Machine-learning estimates, not calculations

ML-estimated hybrid DFT (HSE06) predicts that the indium-strontium pair (In_Si–Sr_C) in 4H-SiC has an association energy (In_Si⁻ + Sr_C⁻ ⇌ (In_Si-Sr_C)²⁻, energy released on pairing) of 0.12 eV. estimated hybrid DFT (HSE06) gives the fluorine-sulfur pair (F_P–S_P) in GaP an association energy (F_P²⁻ + S_P⁺ ⇌ (F_P-S_P)⁻, energy released on pairing) of 1.25 eV. ML-predicted hybrid DFT (HSE06) predicts that the aluminum-germanium pair (Al_In–Ge_Ga) in monoclinic InGaZnO4 (P2/m) (alloy in an ordered configuration) has an association energy (neutral pair from neutral constituents, energy released on pairing) of -0.01 eV. estimated hybrid DFT (HSE06) predicts that Ba on Zr's site next to Li on Zr's site in monoclinic ZrO2 (P21/c) has an association energy (Ba_Zr²⁻ + Li_Zr³⁻ ⇌ (Ba_Zr-Li_Zr)⁵⁻, energy released on pairing) of -0.46 eV. surrogate hybrid DFT (HSE06) predicts that the phosphorus-tin pair (P_O–Sn_Y) in C-type Y2O3 has an association energy (P_O⁻ + Sn_Y⁻ ⇌ (P_O-Sn_Y)²⁻, energy released on pairing) of 0.71 eV. ML-hybrid DFT (HSE06) predicts that a substitutional arsenic atom neighboring an interstitial vanadium atom in Ge has an association energy (As_Ge⁺ + vanadium_i⁰ ⇌ (As_Ge-vanadium_i)⁺, energy released on pairing) of 0.23 eV. ML-estimated hybrid DFT (HSE06) predicts that the arsenic-chromium pair (As_Si–Cr_i) in Si has an association energy (As_Si⁺ + Cr_i⁺ ⇌ (As_Si-Cr_i)²⁺, energy released on pairing) of -0.41 eV. ML-estimated hybrid DFT (HSE06) gives Ni on Hf's site next to Ta on Hf's site in HfO2 (Pca21) an association energy (Ni_Hf²⁻ + Ta_Hf⁺ ⇌ (Ni_Hf-Ta_Hf)⁻, energy released on pairing) of 0.54 eV.